Surrogate-model predictions

ML-estimated HSE06 run on monoclinic ZrO2 (P21/c), Ti occupying one Zr site paired with the W-on-Zr substitution at nearest-neighbour distance finished: binding energy for Ti_Zr(0) + W_Zr(+1) → Ti_Zr–W_Zr(+1) = 0.14 eV
estimated HSE06 run on monoclinic HfO2, Lu on Hf's site next to N on O's site finished: charge-neutral pair binding energy = 1.63 eV